ML-r2SCAN predicts that hexagonal Al8 N10 O5 S5 Zr12 (P-6m2, no. 187) has an ε1 at 633 nm of 2.5.
ML-r2SCAN predicts that hexagonal magnesium ruthenium telluride Mg6RuTe2 (P-62m, no. 189) has an ε1 at 633 nm of 10.8.